Approximate values from a learned model for materials that may not exist (not simulated directly):

Within ML-r2SCAN meta-GGA, Rh5AuBi4 (space group I4) is found to have an imaginary relative permittivity (2nk) at 633 nm of 22.0.